Predictions of a model fitted to DFT for possibly hypothetical materials

| Formula | Symmetry | Method | Compression modulus [GPa] |
|---|---|---|---|
| La2MgNi3Ga4 | P-4m2 | ML-r²SCAN | 91 |